Estimated by a model fitted to DFT

{"formula": "rutile SnO2", "case": "complex of a single Mg atom replacing Sn and the P_Sn substitutional defect at nearest-neighbour separation", "xc": "ML-estimated HSE06", "remark": "shallow levels aren't counted", "0/-1 charge-state transition energy above the VBM [eV]": 1.09}
{"formula": "rock-salt MgO", "case": "single Mg interstitial and substitutional Zn on the Mg site side by side", "xc": "surrogate HSE06", "remark": "shallow levels aren't counted", "0/-1 ionization level above the VBM [eV]": 6.36}
{"formula": "tetragonal SrTiO3", "case": "Fe on Ti's site next to Si on Ti's site", "xc": "ML-estimated HSE06", "remark": "shallow levels aren't counted", "transition level for +1/-1 relative to the VBM [eV]": 0.88}
{"formula": "α-quartz SiO2", "sg": "P3221", "case": "nearest-neighbour configuration of the V_Si defect and the N_O substitutional defect", "xc": "ML-HSE06", "remark": "shallow levels aren't counted", "location of ε(+1/0) above the valence band edge [eV]": 2.85}
{"formula": "zinc-blende InP", "case": "complex of a missing P atom and an extra, interstitial C atom", "xc": "ML-predicted HSE06", "remark": "shallow levels aren't counted", "position of the +2/+1 level above the VBM [eV]": 0.23}
{"formula": "wurtzite AlN", "case": "substitutional carbon on the aluminum sublattice paired with zirconium on the aluminum site", "xc": "ML-estimated HSE06", "remark": "shallow levels aren't counted", "+2/+1 charge-state transition energy above the VBM [eV]": 3.22}
{"formula": "wurtzite GaN", "case": "C_N-Ni_i complex", "xc": "estimated HSE06", "remark": "shallow levels aren't counted", "E(0/-1) − E_VBM [eV]": 2.54}
{"formula": "zinc-blende CdTe", "case": "oxygen on the tellurium site paired with rhenium replacing a cadmium atom", "xc": "estimated HSE06", "remark": "shallow levels aren't counted", "energy of the +1/0 transition above the valence band top [eV]": 1.18}
{"formula": "hafnon (HfSiO4)", "case": "substitutional C on the Hf sublattice paired with substitutional Ga on the Hf sublattice", "xc": "estimated HSE06", "remark": "shallow levels aren't counted", "-1/-3 charge-state transition energy above the VBM [eV]": 5.01}
{"formula": "zircon (ZrSiO4)", "case": "Na_Si substitutional defect and the N_O substitutional defect on neighbouring sites", "xc": "ML-estimated HSE06", "remark": "shallow levels aren't counted", "energy of the -2/-3 transition above the valence band top [eV]": 3.55}
{"formula": "A-La2O3", "case": "substitutional N on the O sublattice beside B in place of one La atom", "xc": "surrogate HSE06", "remark": "shallow levels aren't counted", "transition level for +3/+2 relative to the VBM [eV]": 2.15}
{"formula": "m-ZrO2", "case": "Ta_Zr-Na_i pair", "xc": "estimated HSE06", "remark": "shallow levels aren't counted", "ε(+2/+1) above the valence band maximum [eV]": 4.34}
{"formula": "orthorhombic Si2N2O", "case": "extra, interstitial Cr atom beside F at a N site", "xc": "ML-estimated HSE06", "remark": "shallow levels aren't counted", "transition level above valence band (+1/0) [eV]": 3.3}
{"formula": "diamond cubic Si", "case": "Cl_i-Fe_i complex", "xc": "ML-predicted HSE06", "remark": "shallow levels aren't counted", "+1/0 level relative to the VBM [eV]": 0.98}
{"formula": "HfZrO4", "sg": "Pc", "case": "complex of lanthanum at a zirconium site and substitutional sodium on the hafnium sublattice, an ordered alloy", "xc": "estimated HSE06", "remark": "shallow levels aren't counted", "location of ε(-2/-4) above the valence band edge [eV]": 1.84}
{"formula": "h-BN", "sg": "P63/mmc", "case": "complex of a N_B substitution and Sn substituting for B", "xc": "surrogate HSE06", "remark": "shallow levels aren't counted", "position of the 0/-1 level above the VBM [eV]": 3.48}
{"formula": "bixbyite In2O3", "case": "chlorine at an oxygen site next to rhenium in place of one indium atom", "xc": "ML-predicted HSE06", "remark": "shallow levels aren't counted", "position of the +3/+2 level above the VBM [eV]": 1.83}
{"formula": "β-Si3N4", "case": "C at a site normally held by Si in the first coordination shell of the Zr_Si substitutional defect", "xc": "ML-estimated HSE06", "remark": "shallow levels aren't counted", "transition level above valence band (-3/-4) [eV]": 5.29}
{"formula": "4H-SiC", "sg": "P63mc", "case": "1NN complex of the F_i defect with one Sc atom in place of a host C atom", "xc": "estimated HSE06", "remark": "shallow levels aren't counted", "thermodynamic +2/+1 level above the valence band [eV]": 0.76}
{"formula": "bixbyite Y2O3", "case": "Si on the O sublattice in the first coordination shell of the Ga_Y substitutional defect", "xc": "ML-HSE06", "remark": "shallow levels aren't counted", "position of the +2/0 level above the VBM [eV]": 3.19}
{"formula": "C", "sg": "Fd-3m", "case": "Al occupying one C site immediately neighbouring a single F interstitial", "xc": "ML-HSE06", "remark": "shallow levels aren't counted", "ε(-1/-2) above the valence band maximum [eV]": 3.2}
{"formula": "2H-MoS2", "case": "nearest-neighbour configuration of F occupying one S site and the Se-on-S substitution", "xc": "ML-estimated HSE06", "remark": "shallow levels aren't counted", "E(+1/0) − E_VBM [eV]": 0.54}
{"formula": "zinc-blende GaAs", "case": "complex of iron at a gallium site and a Mg_Ga substitution", "xc": "estimated HSE06", "remark": "shallow levels aren't counted", "transition level above valence band (0/-1) [eV]": 0.15}
{"formula": "rutile (TiO2)", "case": "nearest-neighbour pair of Li substituting for Ti and a single In atom replacing Ti", "xc": "ML-predicted HSE06", "remark": "shallow levels aren't counted", "ε(0/-1) − E_V [eV]": 0.4}